Rough figures, taken from calculations and perturbed at random

approximate r2SCAN predicts that Cu interstitial with charge +1 in hexagonal La2O3 has a migration barrier (within the (0 0 1) plane) of 0.5 eV.
approximate HSE06 gives one H atom in an interstitial position immediately neighbouring the F_i defect in silicon a complex binding energy with E_F at the conduction band's bottom of 0.52 eV.
approximate HSE06 gives N on O's site next to interstitial F in m-HfO2 (remark: N_O–F_i(+2) can rearrange into a lower defect; the host may rearrange around N_O–F_i(+2); N_O–F_i can rearrange into a lower defect; the host may rearrange around F_i(0); F_i can rearrange into a lower defect) a binding energy (attraction positive) for N_O(+2) + F_i(0) → N_O–F_i(+2) of 2.03 eV.
approximate HSE06 gives the O_S–V_S complex, q = +2 in ZnS in F-43m (zinc-blende) a migration barrier (in all three dimensions) of 1.89 eV.
approximate HSE06 predicts that a Be_B substitution paired with C at a N site in zinc-blende BN has a binding energy (positive if they attract) (Be_B(-1) + C_N(0) → Be_B–C_N(-1)) of 0.12 eV.
approximate HSE06 predicts that a H interstitial beside Ga on the Hf site in HfZrO4 in Pc (an ordered alloy) (remark: the host may rearrange around Ga_Hf(+1)) has a binding energy (positive if they attract) (Fermi level at the host's own trapped hole's level) of -0.13 eV.
approximate r2SCAN predicts that Ti-site Co with an adjacent Ti vacancy in TiSi2 in Fddd (C54) (remark: The search reached its limit of time before it had tried every likely hop, so a lower path is likelier than usual) has an activation energy for migration (along [1 -1 0]) of 4.01 eV.
approximate HSE06 predicts that P on Si's site next to a vacancy of O in hafnon, HfSiO4 has a position of the +3/+1 level above the VBM of 2.34 eV.
approximate HSE06 gives S substituting O and migrating via a O vacancy carrying total charge 0 in bixbyite Y2O3 (remark: At the highest saddle the closed shell isn't the lowest electronic state) a kinetic barrier to long-range diffusion (in all three dimensions) of 2.92 eV.
approximate HSE06 predicts that a V_C vacancy in diamond has a +2/+1 ionization level above the VBM of -0.06 eV.
approximate HSE06 predicts that the Zn_Ga-V_P pair in zinc-blende GaP has a E(-1/-2) − E_VBM of 1.77 eV.
approximate r2SCAN predicts that the -3 state of N in interstitial configuration in ZrO2 (monoclinic) (remark: The r2SCAN search in 96 sites also met a path whose top is at only about 1.2 eV) has a rate-limiting migration barrier (within the (1 0 0) plane) of 2.21 eV.